# Output of a DFT surrogate for known or invented materials (not simulated directly)

In0.5Al0.125Ga0.375As0.6875P0.3125/GaAs on AlAs0.8125Sb0.1875(001) by ML-HSE06 + SOC (remark: this method failed a lab check) → conduction band offset ΔEc (positive if lower in the first layer) 0.03 eV
Ti3Pt5 on BeTe(110) by ML-r2SCAN → specific interface energy γi 1.00 J/m2
LaGaWO6 in P4332 by ML-DD-r²SCANH with spin-orbit coupling → estimated bandgap 5.27 eV
BiAl₀.₇₅Lu₀.₂₅O₃/KNb₀.₇₅Sb₀.₂₅O₃ heterojunction, coherently strained to (001)-oriented PbTiO₃ by an ML model of a dielectric-dependent hybrid + SOC (remark: this method failed a lab check) → conduction band offset ΔEc (positive if lower in the first layer) -0.62 eV